Output of a DFT surrogate for known or invented materials.

formula & theory & remark & E_c − E_F at the interface [eV] \\
\hline
tetragonal IrO2(110) contact on cubic PbSe(100) & ML-r²SCAN+rVV10 with HSE06 band edges & this method failed a lab check & 0.07 \\
trigonal Co2AlSi2(11-20) contact on cubic AlAs(110) & ML-r²SCAN+rVV10 with HSE06 band edges & this method failed a lab check & 0.69 \\
TaN(10-11) (P-6m2) contact on tetragonal ZnSb2O6(100) & ML-r²SCAN+rVV10 with HSE06 band edges & this method failed a lab check & -0.60 \\
cubic TaN(100) contact on hexagonal Sc2O2S(0001) & ML-r²SCAN+rVV10 with HSE06 band edges & this method failed a lab check & 0.55 \\
monoclinic TaSe3(10-1) contact on rhombohedral Ba3P2O8(0001), fit 2 & ML-r²SCAN+rVV10 with HSE06 band edges & this method failed a lab check & 5.58 \\
cubic NdTe(100) contact on cubic K2O(111) & ML-r²SCAN+rVV10 with HSE06 band edges & this method failed a lab check; 4f levels left out & 2.30 \\
cubic Nb(110) contact on cubic CdSe(100) & ML-r²SCAN+rVV10 with HSE06 band edges & this method failed a lab check & 0.16 \\
cubic VTc(111) contact on orthorhombic GdGaO3(001) & ML-r²SCAN+rVV10 with HSE06 band edges & this method failed a lab check; 4f levels left out & 2.24 \\
monoclinic MoTe2(001) contact on monoclinic Y2SiO5(20-1) & ML-r²SCAN+rVV10 with HSE06 band edges & this method failed a lab check & 3.88 \\
cubic CuS2(100) contact on cubic Gd2O3(110) & ML-r²SCAN+rVV10 with HSE06 band edges & this method failed a lab check; 4f levels left out & 3.32 \\
P4/mbm Nb3B2(100) on Pm-3m BaSnO3(100), fit 3 & ML-r²SCAN+rVV10 with HSE06 band edges & this method failed a lab check & -0.62 \\
P42/mnm TaO2(100) on I4/mcm KInTe2(100) & ML-r²SCAN+rVV10 with HSE06 band edges & this method failed a lab check & 0.12 \\